## RhAs3 [Im-3]
ML-r2SCAN+rVV10 results
plasmonic quality −ε1/ε2 at 633 nm: 0.02

## B5AgZn [P4/mmm]
ML-DFT (r2SCAN) results
plasmonic quality −ε1/ε2 at 633 nm: 0.32

## HoZrSi [Cmcm]
ML-DFT (r2SCAN) results
plasmonic quality −ε1/ε2 at 633 nm: 0.00

## PtIrZr3 [F-43m]
ML-DFT (r2SCAN) results
plasmonic quality −ε1/ε2 at 633 nm: 0.06

## Y2Al2Sn2SbPt5 [R3m]
ML-DFT (r2SCAN) results
plasmonic quality −ε1/ε2 at 633 nm: 0.17

## InIr2Mg2 [P4/mbm]
ML-DFT (r2SCAN) results
plasmonic quality −ε1/ε2 at 633 nm: 0.02

## Ir2Sn2ZnMg3Y4S [I-4m2]
ML-DFT (r2SCAN) results
plasmonic quality −ε1/ε2 at 633 nm: 0.01

## LaPdPt3Co [P6/mmm]
ML-DFT (r2SCAN) results
plasmonic quality −ε1/ε2 at 633 nm: 0.18

## Zr3Rh2Au [P4/mmm]
ML-DFT (r2SCAN) results
plasmonic quality −ε1/ε2 at 633 nm: 0.87

## Ga2Pd3Sr3 [Pnma]
ML-DFT (r2SCAN) results
plasmonic quality −ε1/ε2 at 633 nm: 0.41

## AlTe5Pd3Au4Se3 [Pm]
ML-r2SCAN+rVV10 results
plasmonic quality −ε1/ε2 at 633 nm: 0.06

## VFeCO [I-4]
ML-DFT (r2SCAN) results
plasmonic quality −ε1/ε2 at 633 nm: 0.03

## CaPt2NiAl [I-4m2]
ML-DFT (r2SCAN) results
plasmonic quality −ε1/ε2 at 633 nm: 0.19

## Ba14VCrSb7As21Pt31 [P4/mmm]
ML-DFT (r2SCAN) results
plasmonic quality −ε1/ε2 at 633 nm: 0.09

## GaCoLa4 [C2/m]
ML-DFT (r2SCAN) results
plasmonic quality −ε1/ε2 at 633 nm: 0.18

## La3Y2S6 [C2/m]
ML-DFT (r2SCAN) results
plasmonic quality −ε1/ε2 at 633 nm: 0.11

## GaLa3Si [Pmmn]
ML-DFT (r2SCAN) results
plasmonic quality −ε1/ε2 at 633 nm: 0.07

## Si15Ni4Mo9Pd6 [Cmcm]
ML-DFT (r2SCAN) results
plasmonic quality −ε1/ε2 at 633 nm: 0.00

## Sn6PtSc2 [Cmmm]
ML-DFT (r2SCAN) results
plasmonic quality −ε1/ε2 at 633 nm: 0.13

## Y2PtBa3 [Pmm2]
ML-DFT (r2SCAN) results
plasmonic quality −ε1/ε2 at 633 nm: 0.33

## Pd4Ge [Fdd2]
ML-DFT (r2SCAN) results
plasmonic quality −ε1/ε2 at 633 nm: 0.30

## Ca2Ga4PtAs3 [P-4m2]
ML-DFT (r2SCAN) results
plasmonic quality −ε1/ε2 at 633 nm: 0.01

## Ag2Cu5Zn3La5 [R-3m]
ML-DFT (r2SCAN) results
plasmonic quality −ε1/ε2 at 633 nm: 0.79

## Cu7Co3Tm7Si5Sb7 [Pm]
ML-DFT (r2SCAN) results
plasmonic quality −ε1/ε2 at 633 nm: 0.00